All results below come from a machine-learned surrogate that estimates what the named method would give; none is a calculation or measurement. Some random noise has been added.

For beryllium on the germanium site neighboring vanadium in an interstitial position in zinc blende Si0.5Ge0.5 (F-43m, chemically ordered alloy), the binding energy Eb for neutral defects (positive = bound) at the estimated hybrid DFT (HSE06) level of theory is 2.0 eV.
Evaluating the relaxed separation work for the Rh (111)-on-tetragonal zirconia-type HfO2 (001) interface carrying 3.9 atoms of N per square nanometre (remark: not checked against measurements) with estimated DFT (r2SCAN) gives 0.76 J/m2.
In the estimated hybrid DFT (HSE06) description of a nearest-neighbor Re_La–W_i pair in hexagonal La2O3, the binding energy of the complex for neutral defects (positive if bound) is 4.4 eV.
The predicted binding energy (positive if they attract) (between neutral defects) for the Re-As pair (ReSi–AsSi) in zinc-blende SiGe (an ordered alloy), using estimated hybrid DFT (HSE06), is 1.09 eV.
Turning to the nearest-neighbour configuration of a single Sc adatom and an adsorbed Nb atom in WSe2 monolayer, the estimated hybrid DFT (HSE06) neutral-pair binding energy (positive when the pair is more stable than its separate neutral parts) amounts to 3.2 eV.
Within the estimated hybrid DFT (HSE06) approximation, the vacancy-dopant cluster binding energy (amount by which the neutral cluster lies below all its isolated neutral parts) for the NP2V complex in diamond-cubic germanium (Fd-3m) takes the value 4.7 eV.
According to estimated DFT (r2SCAN), the dopant segregation energy (best interface site relative to the semiconductor interior, negative if the interface is preferred) for a single Te atom replacing Ge at the Na (bcc)/Ge (111) interface (remark: an idealized interface) equals about -3.6 eV.
Within estimated hybrid DFT (HSE06), the pairing energy (isolated defects minus complex) for neutral defects for the P$_\text{O}$-Ru$_\text{Ti}$ associate in antiferrodistortive STO comes to 1.8 eV.
When a film of Rh (111) on rutile-type TiO2 (110) with 1.2e15 atoms/cm² of H at the interface (remark: not checked against measurements) is treated with estimated DFT (r2SCAN), the relaxed separation work (lower of the values for leaving the impurity on the film or on the substrate) is 0.2 J/m2.
As for an interstitial S atom trapped by a dopant-vacancy complex of composition Sn4V in diamond-cubic germanium (Fd-3m) (remark: all defects neutral), the stepwise interstitial binding energy with estimated hybrid DFT (HSE06) comes out at 2.3 eV.
Modelling ZnAl2O4 (001) coated with Rh (001), with C at a coverage of 0.44 ML at the boundary (remark: not checked against measurements) with estimated DFT (r2SCAN), one finds that the work of separation (relaxed separated slabs minus the joined interface, per unit area, with the impurity on its preferred side) is 0.7 J/m2.
When an interface between Pb (fcc) and Ge (001) containing one B atom in an interstitial position (remark: an idealized interface) is treated with estimated DFT (r2SCAN), the interfacial dopant segregation energy is -2.53 eV.
Note on substitutional Zn at the interface that SiGe (110) forms with Mo (remark: an idealized interface): best-site segregation energy with estimated DFT (r2SCAN) is -1.26 eV.
In the case of a complex of Co on the Si site and a H interstitial (Co_Si–H_i) in zinc-blende SiGe (#216, ordered arrangement of the alloy atoms), the binding energy (positive if they attract) (between neutral defects) from estimated hybrid DFT (HSE06) is 2.43 eV.
Estimated DFT (r2SCAN) work of separation after relaxation for TiB (210) coated with TiN (001), with H impurities at 1.4e15 cm⁻² at the boundary (remark: not checked against measurements): 0.1 J/m2.
In the case of the Sc3Si5 (AlB2 type with ordered vacancies)/SiGe (110) heterointerface hosting one Au atom in an interstitial position (remark: an idealized interface), the interfacial segregation energy from estimated DFT (r2SCAN) is -3.04 eV.
Estimated r2SCAN+rVV10 puts the relaxed work of separation (cost per unit area of detaching the film, with the impurity on the more favourable face) for Nb (110) deposited over Zr at a dose of 1.1e15 cm^-2 on LaScO3 (010) (remark: this method failed a lab check: a work of adhesion's change between two substrates) at 2.4 J/m2.
According to estimated hybrid DFT (HSE06), the pairing energy (neutral defects, > 0 is attractive) for the complex formed by a substitutional lanthanum atom and a substitutional tantalum atom in diamond-cubic Ge equals 2.6 eV.
